* F-43m InSb(111)A on Cmc21 Zn2PN3(100): ML-r2SCAN+rVV10 with HSE06 band edges valence band lineup (InSb measured from Zn₂PN₃) 1.96 eV
* R-3c AlF3(10-14) on Fm-3m Li2O(111): ML-r2SCAN+rVV10 with HSE06 band edges valence band lineup (AlF₃ measured from Li₂O) -6.19 eV
* Pna21 ZnGeN2(010) on Pnma LaBO3(101): ML-r2SCAN+rVV10 with HSE06 band edges valence band lineup (ZnGeN₂ measured from LaBO₃) 1.74 eV
* F-43m BeS(110) on P42/nmc ZrS2(101): ML-r2SCAN+rVV10 with HSE06 band edges valence band lineup (BeS measured from ZrS₂) -0.43 eV
* cubic SiC₂N₄(111)/TiO₂(100) [P4₂/mnm] interface, fit 2: ML-r2SCAN+rVV10 with HSE06 band edges valence band lineup (SiC₂N₄ measured from TiO₂) 0.89 eV
* half-Heusler NbFeSb(110)/cubic AlAs(110) interface: ML-r2SCAN+rVV10 with HSE06 band edges valence band lineup (NbFeSb measured from AlAs) 0.75 eV
* tetragonal CdSnAs₂(101)/2H-AgAlO₂(101̄0) interface: ML-r2SCAN+rVV10 with HSE06 band edges valence band lineup (CdSnAs₂ measured from AgAlO₂) 1.91 eV
* C2/c SrAl4O7(100) on I-42d AgGaS2(101): ML-r2SCAN+rVV10 with HSE06 band edges valence band lineup (SrAl₄O₇ measured from AgGaS₂) -1.67 eV
* rock-salt MgO(100)/trigonal La₂O₂S(0001) interface, fit 2: ML-r2SCAN+rVV10 with HSE06 band edges valence band lineup (MgO measured from La₂O₂S) -0.59 eV
* cubic NaCl(100)/tetragonal SrTiN₂(001) interface, fit 2: ML-r2SCAN+rVV10 with HSE06 band edges valence band lineup (NaCl measured from SrTiN₂) -3.72 eV
* orthorhombic Bi₂GeO₅(110)/rhombohedral NaTlO₂(101̄4) interface: ML-r2SCAN+rVV10 with HSE06 band edges valence band lineup (Bi₂GeO₅ measured from NaTlO₂) 0.05 eV
* tetragonal NaMgAs(001)/tetragonal HfS₂(001) interface: ML-r2SCAN+rVV10 with HSE06 band edges valence band lineup (NaMgAs measured from HfS₂) 1.73 eV
* P-421m BaTe3(101) on P-3m1 Sm2O2S(01-11): ML-r2SCAN+rVV10 with HSE06 band edges (remark: 4f levels left out) valence band lineup (BaTe₃ measured from Sm₂O₂S) 0.96 eV
* rhombohedral NiTiO₃(0001)/cubic Si(111) interface, fit 3: ML-r2SCAN+rVV10 with HSE06 band edges valence band lineup (NiTiO₃ measured from Si) -2.60 eV
* tetragonal Cu₂S(100)/tetragonal CuAlS₂(110) interface: ML-r2SCAN+rVV10 with HSE06 band edges valence band lineup (Cu₂S measured from CuAlS₂) 0.38 eV
* tetragonal AgYTe₂(001)/monoclinic TaON(100) interface: ML-r2SCAN+rVV10 with HSE06 band edges valence band lineup (AgYTe₂ measured from TaON) 2.50 eV
* tetragonal MgF₂(101)/cubic antiperovskite K₃AuO(110) interface, fit 2: ML-r2SCAN+rVV10 with HSE06 band edges valence band lineup (MgF₂ measured from K₃AuO) -6.92 eV
* orthorhombic perovskite NaMgF₃(010)/cubic InP(100) interface: ML-r2SCAN+rVV10 with HSE06 band edges valence band lineup (NaMgF₃ measured from InP) -5.07 eV
* orthorhombic BaI₂(100)/tetragonal Cu₂CdGeSe₄(001) interface: ML-r2SCAN+rVV10 with HSE06 band edges valence band lineup (BaI₂ measured from Cu₂CdGeSe₄) -1.97 eV
* tetragonal CdSnP₂(110)/columbite CaNb₂O₆(010) interface: ML-r2SCAN+rVV10 with HSE06 band edges valence band lineup (CdSnP₂ measured from CaNb₂O₆) 3.39 eV
* tetragonal AlInAs₂(100) [zincblende (110)]/cubic ZnGa₂O₄(100) interface: ML-r2SCAN+rVV10 with HSE06 band edges valence band lineup (AlInAs₂ measured from ZnGa₂O₄) 3.20 eV
* P-3m1 CaZn2As2(0001) on P3221 SiO2(10-10): ML-r2SCAN+rVV10 with HSE06 band edges valence band lineup (CaZn₂As₂ measured from SiO₂) 4.03 eV
* tetragonal CuBSe₂(101)/cubic Ag₂O(110) interface: ML-r2SCAN+rVV10 with HSE06 band edges valence band lineup (CuBSe₂ measured from Ag₂O) 0.32 eV
* tetragonal K₂PdCl₄(001)/cubic PbS(110) interface: ML-r2SCAN+rVV10 with HSE06 band edges valence band lineup (K₂PdCl₄ measured from PbS) -2.17 eV
* P63/mmc Li3P(0001) on P-4m2 Si3Ge(112) [diamond structure (110)]: ML-r2SCAN+rVV10 with HSE06 band edges valence band lineup (Li₃P measured from Si₃Ge) -0.64 eV
* tetragonal Pb₂ZrTiO₆(110) [perovskite (100)]/cubic AlSb(110) interface: ML-r2SCAN+rVV10 with HSE06 band edges valence band lineup (Pb₂ZrTiO₆ measured from AlSb) -2.56 eV
* PuBr3-type DyCl₃(021)/cubic SrTe(100) interface: ML-r2SCAN+rVV10 with HSE06 band edges (remark: 4f levels left out) valence band lineup (DyCl₃ measured from SrTe) -3.72 eV
* rhombohedral RbHoO₂(101̄1)/cubic GaSb(110) interface: ML-r2SCAN+rVV10 with HSE06 band edges (remark: 4f levels left out) valence band lineup (RbHoO₂ measured from GaSb) -2.57 eV
* Fd-3m Si(100) on P4/n SrBr2(001): ML-r2SCAN+rVV10 with HSE06 band edges valence band lineup (Si measured from SrBr₂) 2.90 eV
* α-GaGeTe(0001)/orthorhombic Sr₂SnS₄(010) interface: ML-r2SCAN+rVV10 with HSE06 band edges valence band lineup (GaGeTe measured from Sr₂SnS₄) 0.79 eV
* hexagonal CdS(101̄0)/orthorhombic Si₂CN₄(100) interface: ML-r2SCAN+rVV10 with HSE06 band edges valence band lineup (CdS measured from Si₂CN₄) 0.67 eV
* chalcopyrite CaGeN₂(110)/cubic AlSb(110) interface: ML-r2SCAN+rVV10 with HSE06 band edges valence band lineup (CaGeN₂ measured from AlSb) -1.43 eV